Machine-learning estimates for possibly hypothetical materials (not simulated directly):

Crystal; Space group; System; Theory; Result
Ag5TaTe5; C2/c; at 300 K; ML-DFT (r2SCAN); 90% thermal conductivity accumulation frequency 55.2 1/cm
Ca2MgRuO6; P21/c; -; ML-DFT (r2SCAN); fractional change in magnetic moment per fractional change in volume 0.09